Surrogate-model predictions

ML-r2SCAN+rVV10 run on Fm-3m KH(110) on P4/nmm SnO(001) finished: work of separation = 0.22 J/m²
ML-r2SCAN+rVV10 run on Cmcm NaAlF4 (010)/R-3m Sb2Te3 (0001) finished: work of separation = 0.22 J/m²
ML-r2SCAN+rVV10 run on R-3m Bi2Te2Se (0001)/P-62m CaAgAs (0001) finished: work of separation = 0.57 J/m²
ML-r2SCAN+rVV10 run on Pm-3m HfIr3 (111)/Fm-3m Co (111) finished: work of separation = 4.49 J/m²
ML-r2SCAN+rVV10 run on Im-3m W (111)/Fm-3m RbF (100) (remark: this method failed a lab check: work of separation) finished: work of separation = 0.77 J/m²
ML-r2SCAN+rVV10 run on P6322 Ni3N(0001) on F-43m AlP(111)A (remark: this method failed a lab check: work of separation) finished: work of separation = 2.96 J/m²
ML-r2SCAN+rVV10 run on Cmcm VB(001) on Fm-3m YSb(100) finished: work of separation = 1.88 J/m²
ML-r2SCAN+rVV10 run on Cmcm ScGe (010)/F-43m GaAs (110) (remark: this method failed a lab check: work of separation) finished: work of separation = 1.38 J/m²